Approximate values from a learned model for real and hypothetical materials

Within an ML model of the study of adsorption in HSE06+D4 (starting from r2SCAN's structures), the (21-31) surface of LiBaLaTeO6 (R3) is found to have an adsorption energy of H by HSE06+D4 of -0.7 eV.

Within an ML model of the study of adsorption in HSE06 (starting from r2SCAN's structures), a (112)-oriented surface of tetragonal ZrCuGe2 (P4/nmm) is found to have an adsorption energy of H by HSE06 of -0.4 eV.

Within ML-DFT-r2SCAN, a (13-1)-oriented surface of monoclinic CuAg5 (C2/m) is found to have an adsorption energy of H by r2SCAN of 0.0 eV.

Within an ML model of the study of adsorption in HSE06+D4 (starting from r2SCAN's structures), a (041)-oriented surface of orthorhombic Zr2Ni2Si3 (Cmcm) is found to have an adsorption energy of H by HSE06+D4 of -0.5 eV.

Within ML-DFT-r2SCAN, the (71-2) surface of MgTa5C6 (C2/m) is found to have an adsorption energy of H by r2SCAN of -0.1 eV.

Within an ML model of the study of adsorption in HSE06+D4 (starting from r2SCAN's structures), the (110) surface of S8BiAs7 (F-43m) is found to have an adsorption energy of S by HSE06+D4 of 0.2 eV.

Within ML-RPBE, the (01-18) surface of Ti3Al3V4CoNi (R-3m) is found to have an adsorption energy of O by RPBE of -2.7 eV.

Within an ML model of the study of adsorption in HSE06+D4 (starting from r2SCAN's structures), a (121)-oriented surface of orthorhombic Nb2NiV2 (Immm) is found to have an adsorption energy of O by HSE06+D4 of -3.0 eV.

Within ML-RPBE, the (110) surface of ScCo2Ta (Fm-3m) is found to have an adsorption energy of H by RPBE of -0.8 eV.

Within ML-RPBE, a (301)-oriented surface of tetragonal Y4Ni5 (I4/mmm) is found to have an adsorption energy of H by RPBE of -0.7 eV.

Within ML-RPBE, a (041)-oriented surface of orthorhombic BaAg4Ga2 (Cmmm) is found to have an adsorption energy of S by RPBE of -1.4 eV.

A (20-1)-oriented surface of monoclinic Na2LiAs2 (C2/m) was studied in ML-RPBE, where its adsorption energy of C by RPBE equals 4.1 eV.